Machine-learning estimates, not calculations

ML-predicted HSE run on hafnon (hafnium orthosilicate), defect pair of Ba substituting for Si and B substituting for Si (Ba_Si–B_Si) finished: binding energy E_b (B_Si⁰ + Ba_Si⁰ ⇌ (B_Si-Ba_Si)⁰, positive means attraction) = 1.87 eV
ML-estimated HSE run on indium gallium zinc oxide (InGaZnO4) [P2/m], defect pair of Mg substituting for In and Li substituting for In (Mg_In–Li_In), an ordered alloy (remark: shallow levels aren't counted) finished: (0/−) CTL above the VBM = 0.9 eV